ML-DFT-r2SCAN predicts that amorphous SiO2/HfO2 with an oxide layer of 75% In and 25% V (remark: a learned potential made the glass; this method failed a lab check; the HfO2 is largely crystalline) has a Vth change of -0.130 V.

ML-DFT-r2SCAN predicts that the a-SiO₂/a-HfO₂ heterostructure with a ternary oxide interlayer of 75 cation% Rb and 25 cation% Ca (remark: a learned potential made the glass; this method failed a lab check; the HfO2 is largely crystalline) has a Vth change of -1.921 V.

ML-DFT-r2SCAN gives the a-SiO₂/a-HfO₂ heterostructure with a ternary oxide interlayer of 75 cation% C and 25 cation% W (remark: a learned potential made the glass; this method failed a lab check; the HfO2 is largely crystalline) a Vth change of -0.447 V.

ML-DFT-r2SCAN gives the a-SiO₂/a-HfO₂ heterostructure with a ternary oxide interlayer of 75 cation% Lu and 25 cation% Yb (remark: a learned potential made the glass; this method failed a lab check; the HfO2 is largely crystalline) a Vth change of -0.256 V.

ML-DFT-r2SCAN predicts that the a-SiO₂/a-HfO₂ heterostructure with a ternary oxide interlayer of 75 cation% La and 25 cation% Ac (remark: a learned potential made the glass; this method failed a lab check; the HfO2 is largely crystalline) has a Vth change of -0.637 V.

ML-DFT-r2SCAN gives RbO_x-inserted amorphous SiO₂/HfO₂ (remark: a learned potential made the glass; this method failed a lab check; the HfO2 is largely crystalline) a Vth change of -2.192 V.

ML-DFT-r2SCAN gives the a-SiO₂/a-HfO₂ heterostructure with a ternary oxide interlayer of 75 cation% Ag and 25 cation% Po (remark: a learned potential made the glass; this method failed a lab check; the HfO2 is largely crystalline) a Vth change of -0.921 V.

ML-DFT-r2SCAN predicts that the a-SiO₂/a-HfO₂ heterostructure with a ternary oxide interlayer of 75 cation% Mg and 25 cation% Rb (remark: a learned potential made the glass; this method failed a lab check; the HfO2 is largely crystalline) has a Vth change of -0.859 V.

ML-DFT-r2SCAN gives the a-SiO₂/a-HfO₂ heterostructure with a ternary oxide interlayer of 75 cation% Po and 25 cation% Mg (remark: a learned potential made the glass; this method failed a lab check; the HfO2 is largely crystalline) a Vth change of -0.782 V.

ML-DFT-r2SCAN predicts that amorphous SiO2/HfO2 with an oxide layer of 75% Ge and 25% Ce (remark: a learned potential made the glass; this method failed a lab check; the HfO2 is largely crystalline) has a Vth change of -0.296 V.

ML-DFT-r2SCAN predicts that a-SiO₂/a-HfO₂ (oxide layer: 50% Ca + 50% La, 3.6×10¹⁴ cations/cm²) (remark: a learned potential made the glass; this method failed a lab check; the HfO2 is largely crystalline) has a Vth change of -0.789 V.

ML-DFT-r2SCAN gives an amorphous SiO₂/HfO₂ stack with a layer of scandium oxide at a cation areal density of 10.9×10¹⁴ cm⁻² (remark: a learned potential made the glass; this method failed a lab check; the HfO2 is largely crystalline) a Vth change of -0.118 V.

ML-DFT-r2SCAN predicts that the a-SiO₂/a-HfO₂ heterostructure with a ternary oxide interlayer of 50 cation% Ce and 50 cation% Ta (remark: a learned potential made the glass; this method failed a lab check; the HfO2 is largely crystalline) has a Vth change of -0.438 V.

ML-DFT-r2SCAN gives the a-SiO₂/a-HfO₂ heterostructure with a ternary oxide interlayer of 75 cation% V and 25 cation% Ga (remark: a learned potential made the glass; this method failed a lab check; the HfO2 is largely crystalline) a Vth change of -0.105 V.

ML-DFT-r2SCAN predicts that amorphous SiO2/HfO2 with an oxide layer of 50% Ce and 50% Y (remark: a learned potential made the glass; this method failed a lab check; the HfO2 is largely crystalline) has a Vth change of -0.450 V.

ML-DFT-r2SCAN gives amorphous SiO2/HfO2 with an oxide layer of 75% Ag and 25% Na (remark: a learned potential made the glass; this method failed a lab check; the HfO2 is largely crystalline) a Vth change of -1.137 V.